Estimated by a model fitted to DFT

1. zinc-blende GaAs (F-43m), vacancy of Ga next to interstitial F: ML-predicted HSE06 pairing energy for neutral pair from neutral constituents (positive if bound) 1.59 eV
2. monoclinic HfO₂ (P2₁/c, monoclinic), Hᵢ-As_Hf pair: ML-HSE06 pairing energy for As_Hf (q = -1) + Hᵢ (q = +1) -> (As_Hf-Hᵢ) (q = 0) (positive if bound) 0.86 eV
3. zinc-blende InP (F-43m), Cl on P's site next to Sn on In's site: surrogate HSE06 pairing energy for Cl_P (q = +2) + Sn_In (q = +1) -> (Cl_P-Sn_In) (q = +3) (positive if bound) -0.89 eV
4. HfZrO₄ (Pc, monoclinic), Hfᵢ-Cuᵢ pair, compositionally ordered alloy: estimated HSE06 pairing energy for Cuᵢ (q = +1) + Hfᵢ (q = +4) -> (Cuᵢ-Hfᵢ) (q = +5) (positive if bound) -0.11 eV
5. Cu₂O (Pn-3m, cubic), V_O-In_Cu pair: ML-estimated HSE06 pairing energy for In_Cu (q = 0) + V_O (q = 0) -> (In_Cu-V_O) (q = 0) (positive if bound) 0.42 eV
6. zinc-blende SiC, Cuᵢ-Li_C pair: ML-estimated HSE06 pairing energy for Li_C (q = -1) + Cuᵢ (q = +1) -> (Li_C-Cuᵢ) (q = 0) (positive if bound) 1.71 eV
7. wurtzite GaN, Feᵢ-Ag_Ga pair: ML-HSE06 pairing energy for Ag_Ga (q = -2) + Feᵢ (q = +1) -> (Ag_Ga-Feᵢ) (q = -1) (positive if bound) 1.59 eV
8. 2H-MoS₂ (P6₃/mmc, hexagonal), Kᵢ-Be_Mo pair: ML-estimated HSE06 pairing energy for p-type limit, EF = Ev (positive if bound) 0.63 eV
9. beta-Si₃N₄, Zr_Si-Ti_Si pair: surrogate HSE06 pairing energy for Ti_Si (q = -1) + Zr_Si (q = 0) -> (Ti_Si-Zr_Si) (q = -1) (positive if bound) 0.21 eV
10. diamond cubic Si (Fd-3m), N on Si's site next to Pd on Si's site: ML-estimated HSE06 pairing energy for N_Si (q = 0) + Pd_Si (q = 0) -> (N_Si-Pd_Si) (q = 0) (positive if bound) 1.55 eV
11. zinc-blende SiGe (F-43m, cubic), Hᵢ-Mn_Ge pair, compositionally ordered alloy: estimated HSE06 pairing energy for n-type limit, EF = Ec (positive if bound) 0.28 eV
12. beta-Ga2O3 (C2/m), C on O's site next to interstitial Cu: ML-estimated HSE06 pairing energy for neutral pair from neutral constituents (positive if bound) 1.61 eV
13. zinc-blende BAs, Mg_B-Ca_B pair: ML-predicted HSE06 pairing energy for neutral pair from neutral constituents (positive if bound) 0.99 eV
14. bixbyite In2O3 (Ia-3), La on In's site next to interstitial N: ML-HSE06 pairing energy for La_In (q = 0) + Nᵢ (q = +1) -> (La_In-Nᵢ) (q = +1) (positive if bound) 0.33 eV
15. rutile SnO₂ (P4₂/mnm, tetragonal), Feᵢ-Al_Sn pair: ML-estimated HSE06 pairing energy for Al_Sn (q = -1) + Feᵢ (q = +2) -> (Al_Sn-Feᵢ) (q = +1) (positive if bound) 1.62 eV
16. h-BN (P6₃/mmc, hexagonal), Se_N-K_B pair: surrogate HSE06 pairing energy for p-type limit, EF = Ev (positive if bound) 0.52 eV
17. hafnon (HfSiO₄), Al_Hf-Al_Hf pair: ML-estimated HSE06 pairing energy for p-type limit, EF = Ev (positive if bound) 0.93 eV
18. wurtzite AlN, Y_Al-Sc_Al pair: ML-predicted HSE06 pairing energy for Sc_Al (q = 0) + Y_Al (q = 0) -> (Sc_Al-Y_Al) (q = 0) (positive if bound) -0.06 eV
19. monoclinic ZrO₂, La_Zr-In_Zr pair: estimated HSE06 pairing energy for In_Zr (q = 0) + La_Zr (q = 0) -> (In_Zr-La_Zr) (q = 0) (positive if bound) 1.27 eV
20. romarchite (SnO), Sr_Sn-N_O pair: ML-predicted HSE06 pairing energy for N_O (q = -1) + Sr_Sn (q = 0) + h⁺ -> (N_O-Sr_Sn) (q = 0) (positive if bound) 0.13 eV
21. quartz (SiO₂) (P3₂21, trigonal), Hᵢ-Zn_Si pair: ML-estimated HSE06 pairing energy for Zn_Si (q = -2) + Hᵢ (q = -1) -> (Zn_Si-Hᵢ) (q = -3) (positive if bound) -1.29 eV
22. zinc-blende GaP (F-43m, cubic), Niᵢ-Se_P pair: ML-estimated HSE06 pairing energy for Se_P (q = +1) + Niᵢ (q = 0) -> (Se_P-Niᵢ) (q = +1) (positive if bound) 0.04 eV
23. diamond-cubic Ge (Fd-3m, cubic), substitutional vanadium atom complexed with a substitutional indium atom: ML-predicted HSE06 pairing energy for neutral pair from neutral constituents (positive if bound) 1.4 eV
24. InGaZnO₄ (P2/m, monoclinic), Ti_Ga-Ge_Zn pair, compositionally ordered alloy: ML-HSE06 pairing energy for n-type limit, EF = Ec (positive if bound) -0.59 eV